These calculated values have been blurred a little, so none is exact

| crystal | symmetry | system | method | result |
|---|---|---|---|---|
| 4H-SiC | - | P_C substitutional defect paired with the Cl-on-C substitution at nearest-neighbour distance | approximate HSE06 | energy lowering upon pairing, Cl_C(-1) + P_C(+1) + e⁻ → Cl_C–P_C(-1) 0.2 eV |
| monoclinic ZrO2 | - | Nb_Zr-Y_Zr complex | approximate HSE06 | ε(-1/-2) above the valence band maximum 4.73 eV |
| monoclinic HfO2 | - | Sr on Hf's site next to a vacancy of O | approximate HSE06 | stabilization energy of the pair in Sr_Hf(-2) + v_O(+1) → Sr_Hf–v_O(-1) 1.09 eV |
| diamond cubic Si | Fd-3m | extra Cu atom between lattice sites and Ge substituting for Si side by side | approximate HSE06 | neutral-state association energy 0.1 eV |